Within an ML model of a dielectric-dependent hybrid + SOC, the β-Al1.25In0.25Ga0.5O3–β-Ga1.25Al0.75O3 heterointerface on β-Al0.75In0.25GaO3(010) (remark: this method failed a lab check) is found to have a valence band offset (first layer relative to the second layer) of -0.18 eV.

Within an ML model of a dielectric-dependent hybrid + SOC, the Ag0.5K0.5NbO3–strontium stannate heterointerface on KTaO3(001) (remark: this method failed a lab check) is found to have a valence band offset (first layer relative to the second layer) of 1.01 eV.

the Sr0.5Ba0.5TiO3–Ba0.5Ca0.5Zr0.25Hf0.75O3 heterointerface on LaGaO3(001) was studied in an ML model of a dielectric-dependent hybrid + SOC (remark: this method failed a lab check), where its valence band offset (first layer relative to the second layer) equals 0.72 eV.

Within an ML model of a dielectric-dependent hybrid + SOC, the Pb0.5Ba0.5TiO3–strontium zirconate heterointerface on PrScO3(001) (remark: this method failed a lab check) is found to have a valence band offset (first layer relative to the second layer) of 1.33 eV.

the β-Al0.25In0.25Ga1.5O3–β-Al1.5In0.25Ga0.25O3 heterointerface on β-Al1.5Ga0.5O3(−201) was studied in an ML model of a dielectric-dependent hybrid + SOC (remark: this method failed a lab check), where its valence band offset (first layer relative to the second layer) equals 0.31 eV.

Within an ML model of a dielectric-dependent hybrid + SOC, the PbTi0.5Zr0.5O3–SrTi0.75Hf0.25O3 heterointerface on KTa0.75Nb0.25O3(001) (remark: this method failed a lab check) is found to have a valence band offset (first layer relative to the second layer) of 0.90 eV.

CaHfO3/Ba0.5Pb0.5HfO3 on SrTiO3(001) was studied in an ML model of a dielectric-dependent hybrid + SOC (remark: this method failed a lab check), where its valence band offset (first layer relative to the second layer) equals -0.86 eV.

the lanthanum scandate–Pb0.5Sr0.5SnO3 heterointerface on Ba0.5Pb0.5Zr0.25Sn0.75O3(001) was studied in an ML model of a dielectric-dependent hybrid + SOC (remark: this method failed a lab check), where its valence band offset (first layer relative to the second layer) equals -0.35 eV.

the lead metastannate–barium zirconate heterointerface on Na0.5Ag0.5NbO3(001) was studied in an ML model of a dielectric-dependent hybrid + SOC (remark: this method failed a lab check), where its valence band offset (first layer relative to the second layer) equals 0.78 eV.

Within an ML model of a dielectric-dependent hybrid + SOC, the β-Ga1.75In0.25O3–β-AlGa0.5In0.5O3 heterointerface on β-Al0.25Ga1.75O3(−201) (remark: this method failed a lab check) is found to have a valence band offset (first layer relative to the second layer) of -0.09 eV.

the SrGe0.25Ti0.75O3–lanthanum scandate heterointerface on KTaO3(001) was studied in an ML model of a dielectric-dependent hybrid + SOC (remark: this method failed a lab check), where its valence band offset (first layer relative to the second layer) equals 0.21 eV.

Within an ML model of a dielectric-dependent hybrid + SOC, the β-Al0.25In0.5Ga1.25O3–β-Al1.25In0.5Ga0.25O3 heterointerface on β-Al0.5Ga1.5O3(001) (remark: this method failed a lab check) is found to have a valence band offset (first layer relative to the second layer) of 0.31 eV.

the β-AlGaO3–β-Ga1.25Al0.75O3 heterointerface on β-Al0.25Ga1.75O3(010) was studied in an ML model of a dielectric-dependent hybrid + SOC (remark: this method failed a lab check), where its valence band offset (first layer relative to the second layer) equals -0.03 eV.

KTaO3/BaHf0.25Ti0.75O3 on YInO3(001) was studied in an ML model of a dielectric-dependent hybrid + SOC (remark: this method failed a lab check), where its valence band offset (first layer relative to the second layer) equals -0.12 eV.

Within an ML model of a dielectric-dependent hybrid + SOC, the Pb0.5Sr0.5SnO3–Pb0.5Sr0.5HfO3 heterointerface on SrZrO3(001) (remark: this method failed a lab check) is found to have a valence band offset (first layer relative to the second layer) of -0.37 eV.

the BaSn0.75Hf0.25O3–strontium hafnate heterointerface on BaHf0.25Sn0.75O3(001) was studied in an ML model of a dielectric-dependent hybrid + SOC (remark: this method failed a lab check), where its valence band offset (first layer relative to the second layer) equals -0.04 eV.